Estimated by a model fitted to DFT

## monoclinic hafnium oxide (P2₁/c), Fe diffusing interstitially, q = +3
estimated r2SCAN results
migration barrier: 3.31 eV